{"compound": "amorphous Si48Al29Ti23 oxynitride with 32% N", "method": "ML-r2SCAN", "remark": "a learned potential made the glass", "formation energy [eV/atom]": -2.34}